Surrogate-model predictions

FeB(001) grown on WC(10-11) was studied in surrogate r²SCAN+rVV10, where its work per unit area to separate the interface into two free surfaces equals 4.01 J m⁻².
Within surrogate r²SCAN+rVV10, a Hf(0001)/NbSi<sub>2</sub>(11−21) stack (remark: this method has passed no lab check, and failed one on pairs that react) is found to have a reversible work per unit area to separate the interface into two free surfaces of 4.16 J m⁻².
P-4m2 InGaSb2(100) [zincblende (110)] on F-43m Li2AgSb(110) was studied in surrogate r²SCAN+rVV10, where its work per unit area to separate the interface into two free surfaces equals 1.16 J m⁻².
RuGa<sub>2</sub>(010) grown on CuInSe<sub>2</sub>(110) was studied in surrogate r²SCAN+rVV10, where its work per unit area to separate the interface into two free surfaces equals 1.32 J m⁻².